# Learned estimates of DFT results for real and hypothetical materials

formula	space group	system	method	surface energy [J/m²]
rhombohedral In2CdO4 (01-15) surface	R3m	-	ML-DFT-PBEsol	1.0
SrY2O4	Pnma	(001) surface	ML-DFT-r2SCAN	1.0